Machine-learning estimates, not calculations

When the iron-fluorine pair (Fe_Sn–F_i) in tetragonal rutile SnO2 is calculated with ML-estimated HSE, the pair binding energy for Fe_Sn^{+1} + F_i^{0} ⇌ (Fe_Sn-F_i)^{+1} (isolated defects minus complex) is 0.63 eV.
We ran surrogate HSE on the carbon-manganese pair (C_O–Mn_i) in cubic Y2O3 (space group Ia-3) and found that its pair binding energy for neutral defects (isolated defects minus complex) is 2.31 eV.
When W on Al's site next to interstitial Co in wurtzite AlN (space group P63mc) is calculated with ML-HSE, the pair binding energy for W_Al^{0} + Co_i^{0} ⇌ (W_Al-Co_i)^{0} (isolated defects minus complex) is 1.5 eV.
When the potassium-tungsten pair (K_Hf–W_Hf) in monoclinic HfO2 is calculated with surrogate HSE, the pair binding energy for K_Hf^{-3} + W_Hf^{0} ⇌ (K_Hf-W_Hf)^{-3} (isolated defects minus complex) is 0.25 eV.
When the palladium-vacancy pair (Pd_Si–V_Si) in 4H-SiC is calculated with ML-predicted HSE, the pair binding energy for Pd_Si^{-1} + V_Si^{-1} ⇌ (Pd_Si-V_Si)^{-2} (isolated defects minus complex) is 0.18 eV.
When the gallium-carbon pair (Ga_Si–C_i) in beta-Si3N4 is calculated with ML-HSE, the pair binding energy for p-type limit, EF = Ev (isolated defects minus complex) is 1.19 eV.
We ran ML-predicted HSE on the yttrium-zinc pair (Y_Ge–Zn_Ge) in α-quartz GeO2 (space group P3_121) and found that its pair binding energy for n-type limit, EF = Ec (isolated defects minus complex) is -1.3 eV.
When Al on Sn's site next to Y on Sn's site in alpha-SnO (space group P4/nmm) is calculated with ML-estimated HSE, the pair binding energy for Al_Sn^{-1} + Y_Sn^{+1} ⇌ (Al_Sn-Y_Sn)^{0} (isolated defects minus complex) is 0.34 eV.
When the silicon-titanium pair (Si_Ga–Ti_Ga) in α-GaN is calculated with surrogate HSE, the pair binding energy for n-type limit, EF = Ec (isolated defects minus complex) is 0.08 eV.
When the chlorine-germanium pair (Cl_O–Ge_Al) in corundum (Al2O3) is calculated with ML-estimated HSE, the pair binding energy for Cl_O^{+1} + Ge_Al^{+1} ⇌ (Cl_O-Ge_Al)^{+2} (isolated defects minus complex) is -0.36 eV.
When the aluminum-manganese pair (Al_Ti–Mn_i) in rutile TiO2 is calculated with surrogate HSE, the pair binding energy for Al_Ti^{-1} + Mn_i^{0} ⇌ (Al_Ti-Mn_i)^{-1} (isolated defects minus complex) is 0.24 eV.
We ran ML-estimated HSE on the fluorine-hafnium pair (F_Ge–Hf_Si) in zinc-blende Si0.5Ge0.5 (alloy in an ordered configuration) and found that its pair binding energy for F_Ge^{+1} + Hf_Si^{0} ⇌ (F_Ge-Hf_Si)^{+1} (isolated defects minus complex) is 1.38 eV.